Machine-learning estimates for materials that may not exist

compound  symmetry  theory  predicted E_gap [eV]
LaY3Ti8Nb4Ag8O36  P-1, No. 2  ML-DFT-HSE06  3.15